Estimates, from a fitted model

# ML-estimated maximum zone-centre phonon frequency [cm^-1]; ML-estimated heat of formation [eV/atom]; ML-estimated volume per atom [Å³]; ML-estimated melting point [K]; ML-estimated thermal conductivity k [W/(cm K)]
Fe₃Y₄GdO₁₂ | 670 -3.09 12.29 2000 0.0369
ZnCa2Sn2O7 | 710 -2.44 12.44 1900 0.0258
Mn₀.₉₅Co₀.₀₅F₂ | 490 -2.92 13.01 1300 0.0423
Cs0.92Tl0.08Ti2O7 | 1000 -2.35 15.31 1200 0.0163
NbLi₄RbO₅ | 790 -2.45 11.74 1400 0.0147
Rb3SeO4 | 790 -1.66 20.8 990 0.0090
Pt₂Co₂SrC | 650 -0.34 15.27 1500 0.057
AgKGe₂N₂ | 780 -0.09 18.64 1000 0.0339
I41/amd Hf0.12Zr0.88SiO4 | 1000 -3.53 10.93 2200 0.112
Na₇I₂N₇ | 1500 -0.45 19.02 730 0.0167
RbNbSi₃O₉ (P-6c2, No. 188) | 1200 -2.97 14.53 1600 0.0242
LiBr₀.₈₆Cl₀.₁₄ | 210 -1.86 20.5 800 0.0126
Rb₂GeH₆ | 1900 -0.15 16.19 590 0.0144
YOs₄Sb₁₂ | 230 -0.23 23.3 1500 0.0236
Li₂S₅ | 530 -0.64 19.74 560 0.0236
K2CrPtCl9 | 380 -1.38 25.7 690 0.0087
LaSe₄P | 440 -1.09 27.7 1200 0.0122
AlCaGeH | 1200 -0.50 18.08 1100 0.0433
Sn3PS4F3 | 710 -1.19 22.7 690 0.0094
HoP₀.₃V₀.₇O₄ | 980 -3.23 12.77 1900 0.057
Dy₄CuS₁₀ | 430 -1.64 20.5 1500 0.0162
NaGd5W2Au2O17 | 810 -2.69 13.24 1800 0.0159
ZrRbNO | 760 -2.10 17.27 1700 0.0331
FeLiSb | 300 -0.33 17.64 1100 0.0432
CuON | 1400 -0.17 12.59 750 0.0431
AuBr₃O₃ | 710 -0.11 21.2 450 0.0139
GaCu₀.₈₅Ag₀.₁₅S₂ | 380 -0.72 19.10 1400 0.0298
La₄Br₂O₅ | 520 -3.58 19.16 2000 0.0294
GdPPt | 270 -1.40 19.12 2000 0.109
GaBa₂H₇ | 1700 -0.44 14.65 900 0.0253
GaAs₀.₀₉P₀.₉₁ | 380 -0.51 20.5 1600 0.316
CrLiK₂F₆ | 560 -3.15 13.05 1200 0.0204